Surrogate-model predictions

| formula | space group | case | theory | result |
|---|---|---|---|---|
| α-SnO | - | K atom occupying a Sn site next to Lu on the Sn site | ML-predicted HSE06 | reaction energy gain for K_Sn(-1) + Lu_Sn(-1) + 2 h⁺ → K_Sn–Lu_Sn(0) 0.28 eV |
| HfO2 | Pca21 | complex of K replacing a Hf atom and a La atom occupying a Hf site | estimated HSE06 | binding energy of the complex formed via K_Hf(-1) + La_Hf(-1) → K_Hf–La_Hf(-2) 0.14 eV |
| molybdenite (MoS2) | P63/mmc | N substituting for S paired with interstitial Be | ML-estimated HSE06 | neutral binding energy 2.67 eV |
| wurtzite GaN | - | single N interstitial with Cd at a site normally held by Ga as its nearest neighbour | ML-HSE06 | binding energy at E_F = the conduction band's bottom -0.42 eV |
| α-quartz SiO2 | P3221 | nearest-neighbor pair of a Br atom occupying an O site and As on the Si site | surrogate HSE06 | binding energy (positive if they attract) (Fermi level at the conduction band's bottom) 0.48 eV |
| hafnon, HfSiO4 | - | In on Si's site next to Zn on Si's site | ML-predicted HSE06 | fixed-charge binding energy for In_Si(0) + Zn_Si(0) → In_Si–Zn_Si(0) 0.64 eV |
| bixbyite In2O3 | - | complex of a single W atom replacing In and a single Ba atom replacing In at nearest-neighbour separation | surrogate HSE06 | binding energy of the complex formed via Ba_In(-1) + W_In(+3) → Ba_In–W_In(+2) 1.31 eV |
| β-Ga2O3 | - | complex of P replacing an O atom and Si replacing a Ga atom | ML-estimated HSE06 | binding energy of the +6 complex -1.34 eV |
| zinc-blende SiGe | - | complex of a single Ni atom replacing Si and the P_Si substitutional defect at nearest-neighbour separation, an ordered alloy | ML-estimated HSE06 | defect-pair binding energy for Ni_Si(0) + P_Si(+1) → Ni_Si–P_Si(+1) 0.11 eV |
| rutile GeO2 | - | vacant O site and the O-on-Ge substitution on neighbouring sites | ML-HSE06 | binding energy of the pair in charge state -2 2.39 eV |
| zinc-blende GaAs | - | beryllium replacing a gallium atom paired with interstitial chlorine | ML-estimated HSE06 | binding energy (positive if they attract) (Be_Ga(-1) + Cl_i(+1) → Be_Ga–Cl_i(0)) 0.82 eV |
| bixbyite Y2O3 | - | nearest-neighbour pair of a single Ga atom replacing Y and Zr at a site normally held by Y | ML-HSE06 | energy gain upon Ga_Y(+1) + Zr_Y(+1) → Ga_Y–Zr_Y(+2) 0.04 eV |
| cassiterite (SnO2) | - | nearest-neighbor pair of a Li atom at an interstitial site and C at an O site | ML-estimated HSE06 | complex binding energy, C_O(+2) + Li_i(+1) → C_O–Li_i(+3) -0.46 eV |
| beta-Si3N4 | P63/m | I_N-Zr_Si pair | surrogate HSE06 | binding energy in the neutral charge state 1.41 eV |
| alpha-Al2O3 | R-3c | Cd occupying one Al site directly beside the Sc_Al substitutional defect | estimated HSE06 | E_B (neutral) 0.22 eV |
| monoclinic ZrO2 | P21/c | nearest-neighbour configuration of Sr on the Zr sublattice and In substituting for Zr | ML-estimated HSE06 | pair binding energy for a Fermi level at the host's own trapped hole's level 0.26 eV |
| germanium | - | As on the Ge sublattice with one Cu atom in an interstitial position as its nearest neighbour | ML-HSE06 | equilibrium binding energy at the conduction band's bottom 0.1 eV |
| zinc-blende GaP | F-43m | complex of Na at a Ga site and a Cl_i interstitial | ML-HSE06 | binding energy (positive if they attract) (Fermi level at the conduction band's bottom) -0.09 eV |
| 2H-WSe2 | P63/mmc | 1NN complex of Zn at a site normally held by W with the C_W substitutional defect | ML-estimated HSE06 | binding energy (positive if they attract) (C_W(0) + Zn_W(-1) → C_W–Zn_W(-1)) 0.66 eV |
| BN | F-43m | Be on B's site next to interstitial vanadium (V, which isn't a vacancy) | ML-predicted HSE | Eb (positive = bound) for Fermi energy at mid-gap 2.1 eV |
| 3C-SiC | F-43m | O occupying one C site in the first coordination shell of Be substituting for Si | ML-HSE06 | stabilization energy of the pair in Be_Si(-1) + O_C(+2) → Be_Si–O_C(+1) 2.27 eV |
| cubic BAs | F-43m | 1NN complex of the Sb_B substitutional defect with the Cl_i defect | ML-predicted HSE06 | binding energy (positive if they attract) (Fermi level at the valence band's top) -0.68 eV |
| HfZrO4 | Pc | Cu substituting for Hf and Ta substituting for Hf on neighbouring sites, an ordered alloy | ML-estimated HSE06 | binding energy associated with Cu_Hf(-3) + Ta_Hf(+1) → Cu_Hf–Ta_Hf(-2) 0.72 eV |
| w-AlN | - | Cd on Al's site next to P on N's site | estimated HSE06 | binding energy for all-neutral constituents 1.1 eV |
| diamond cubic Si | Fd-3m | nearest-neighbor pair of a Na_i interstitial and a tellurium atom occupying a silicon site | ML-estimated HSE06 | binding energy when E_F lies at the conduction band's bottom 0.41 eV |
| wurtzite ZnO | P63mc | Ge_Zn substitution paired with a K interstitial | ML-HSE06 | binding energy (positive if they attract) (Ge_Zn(0) + K_i(+1) → Ge_Zn–K_i(+1)) 0.18 eV |
| ZrSiO4 | I41/amd | Ga on Zr's site next to Li on Si's site | estimated HSE06 | binding energy (positive if they attract) (Ga_Zr(0) + Li_Si(+1) → Ga_Zr–Li_Si(+1)) 1.34 eV |
| cuprite Cu2O | - | one H atom in an interstitial position with the Be-on-Cu substitution as its nearest neighbour | surrogate HSE06 | binding energy, neutral complex from neutral partners 1.14 eV |
| tetragonal SrTiO3 | - | nearest-neighbor pair of scandium in place of one titanium atom and a P_O substitution | ML-estimated HSE06 | complex binding energy, P_O(-1) + Sc_Ti(-1) → P_O–Sc_Ti(-2) -0.28 eV |
| crystalline InGaZnO4, with Ga and Zn ordered in rows | - | Hf on the Zn sublattice adjacent to the Be-on-Ga substitution | estimated HSE06 | binding energy in the neutral charge state 3.09 eV |
| rhombohedral LaAlO3 | R-3c | Be_Al-Mg_La pair | estimated HSE06 | complex binding energy for total charge -2 -0.05 eV |
| C | Fd-3m | complex of a single Fe interstitial and the N-on-C substitution at nearest-neighbour separation | estimated HSE06 | charge-conserving binding energy for N_C(0) + Fe_i(+1) → N_C–Fe_i(+1) 2.27 eV |